Machine-learning estimates, not calculations

[surrogate HSE06] wurtzite AlN, O in an interstitial position paired with Ca at the Al position (remark: shallow levels aren't counted): (0/-) defect level above the top of the valence band = 1.39 eV
[ML-predicted HSE06] 4H-SiC, Cl at the C position paired with Cl at the C position: pairing energy for Cl_C[+] + Cl_C[+] → (Cl_C-Cl_C)[2+] (energy released on pairing) = 0.76 eV
[ML-estimated HSE06] cubic BAs (space group F-43m), Re on B's site next to a vacancy of B: pairing energy for Re_B[+] + Va_B[2-] → (Re_B-Va_B)[-] (energy released on pairing) = 2.2 eV
[surrogate HSE06] wurtzite GaN, Lu at the Ga position paired with F at the N position: pairing energy for Fermi energy at the valence band edge (energy released on pairing) = 0.43 eV
[ML-HSE06] ZB InP, C in an interstitial position paired with F at the P position: pairing energy for F_P[0] + C_i[0] → (F_P-C_i)[0] (energy released on pairing) = 2.14 eV
[ML-estimated HSE06] HfO2 (space group Pca21, orthorhombic), W at the Hf position paired with Mg at the Hf position: pairing energy for Mg_Hf[0] + W_Hf[2+] → (Mg_Hf-W_Hf)[2+] (energy released on pairing) = 0.52 eV
[surrogate r2SCAN] rhombohedral LaAlO3 (space group R-3c, rhombohedral), interstitial W diffusion, q=+6: migration barrier = 3.54 eV
[surrogate HSE06] diamond cubic Si (space group Fd-3m, cubic), Mn in an interstitial position paired with a substitutional N dopant (remark: shallow levels aren't counted): (+/0) defect level above the top of the valence band = 0.54 eV
[surrogate HSE06] HfZrO4 (space group Pc), Ca on Zr's site next to Si on Zr's site, an ordered alloy (remark: shallow levels aren't counted): (0/2-) defect level above the top of the valence band = 1.52 eV
[estimated HSE06] C (space group Fd-3m), Be on C's site next to interstitial Co: pairing energy for neutral defects (energy released on pairing) = 5.86 eV
[ML-HSE06] α-quartz SiO2 (space group P3221), Y on Si's site next to a vacancy of O: pairing energy for Fermi energy at mid-gap (energy released on pairing) = 2.03 eV
[ML-HSE06] monoclinic ZrO2, N at the O position paired with Mo at the Zr position (remark: shallow levels aren't counted): (0/-) defect level above the top of the valence band = 3.77 eV
[ML-HSE06] InGaZnO4 (space group P2/m, monoclinic), Ta at the Zn position paired with Ta at the Ga position, compositionally ordered alloy: pairing energy for neutral defects (energy released on pairing) = -0.32 eV
[ML-HSE06] rutile SnO2, S at the O position paired with Ga at the O position (remark: shallow levels aren't counted): (0/-) defect level above the top of the valence band = 2.58 eV
[ML-estimated HSE06] c-In2O3, S at the O position paired with N at the O position (remark: shallow levels aren't counted): (3+/+) defect level below the bottom of the conduction band = 1.11 eV
[ML-predicted HSE06] theta-Al2O3, vacant O site paired with Sn at the Al position (remark: shallow levels aren't counted): (-/2-) defect level above the top of the valence band = 6.51 eV
[surrogate r2SCAN] CdTe (space group F-43m), Ti migration by the vacancy mechanism, zinc-blende, on Cd's site, paired with a vacancy of Cd, charge -2: migration barrier = 1.38 eV
[estimated HSE06] zinc-blende GaAs (space group F-43m), Be on Ga's site next to Fe on Ga's site (remark: shallow levels aren't counted): (0/-) defect level above the top of the valence band = 0.13 eV
[estimated HSE06] romarchite (SnO), P at the Sn position paired with N at the O position (remark: shallow levels aren't counted): (2+/0) defect level above the top of the valence band = 0.09 eV
[surrogate HSE06] bixbyite Sc2O3 (space group Ia-3, cubic), interstitial W diffusion, q=+3: migration barrier = 2.35 eV
[ML-r2SCAN] wurtzite BeO (space group P63mc, hexagonal), interstitial Mo diffusion, q=+2: migration barrier = 2.09 eV
[ML-estimated HSE06] β-Ga2O3 (space group C2/m, monoclinic), Mn–vacancy pair moving on the Ga sublattice, q=-1: migration barrier = 2.57 eV
[ML-estimated HSE06] diamond-cubic Ge (space group Fd-3m, cubic), substitutional Ni dopant paired with a substitutional Mn dopant: pairing energy for Mn_Ge[-] + Ni_Ge[0] → (Mn_Ge-Ni_Ge)[-] (energy released on pairing) = 0.92 eV
[estimated HSE06] BN (space group F-43m, cubic), F in an interstitial position paired with W at the B position: pairing energy for W_B[+] + F_i[-] → (W_B-F_i)[0] (energy released on pairing) = 1.94 eV
[ML-predicted HSE06] zinc-blende AlAs (space group F-43m), B on Al's site next to F on As's site: pairing energy for B_Al[0] + F_As[2-] → (B_Al-F_As)[2-] (energy released on pairing) = 0.44 eV
[estimated HSE06] molybdenite (MoS2) (space group P63/mmc, hexagonal), O in an interstitial position paired with Hf at the Mo position: pairing energy for neutral defects (energy released on pairing) = 0.48 eV
[ML-predicted HSE06] cubic Y2O3 (space group Ia-3, cubic), Mn at the Y position paired with Mn at the Y position (remark: shallow levels aren't counted): (+/0) defect level above the top of the valence band = 1.59 eV
[estimated r2SCAN] rutile GeO2 (space group P42/mnm, tetragonal), interstitial Ga diffusion, q=+3: migration barrier = 0.29 eV
[surrogate HSE06] 2H-WSe2 (space group P63/mmc, hexagonal), H in an interstitial position paired with Mn at the W position: pairing energy for Mn_W[0] + H_i[+] → (Mn_W-H_i)[+] (energy released on pairing) = 0.14 eV
[ML-predicted HSE06] zinc-blende ZnTe (space group F-43m, cubic), interstitial Au diffusion, q=+1: migration barrier = 0.43 eV
[surrogate HSE06] zinc-blende GaSb (space group F-43m, cubic), Ge at the Ga position paired with Cu at the Ga position: pairing energy for Cu_Ga[2-] + Ge_Ga[+] → (Cu_Ga-Ge_Ga)[-] (energy released on pairing) = 0.44 eV
[ML-estimated HSE06] anatase TiO2 (space group I41/amd, tetragonal), Si at the Ti position paired with Al at the Ti position: pairing energy for Al_Ti[0] + Si_Ti[+] → (Al_Ti-Si_Ti)[+] (energy released on pairing) = 0.52 eV